# Output of a DFT surrogate for real and hypothetical materials

When (TeO2)0.81(TiO2)0.19 glass is calculated with ML-r²SCAN (remark: a learned potential made the glass), the static dielectric constant is 24.2.
When SnPtO4 in Pnma is calculated with ML-r²SCAN+U, the hole eff. mass is 2.67 mₑ.
We ran an ML model of the study of adsorption in HSE06+D4 (starting from r²SCAN's structures) on a (131) slab of Nb6BiSb in Fmmm and found that its energy of adsorption of H2O from the D4-corrected HSE06 hybrid functional is -1.00 eV.
We ran ML-RPBE on the (114) surface of TbPd5Ag2 in I4/mmm and found that its DFT (RPBE) adsorption energy for H* is -0.51 eV.